Machine-learning estimates, not calculations

According to estimated r²SCAN+rVV10, the fcc Cu(100)/rhombohedral RbPrSe₂(101̄1) interface (remark: this method failed a lab check: work of separation) has an ideal work of separation (W_sep) of 0.76 J m⁻².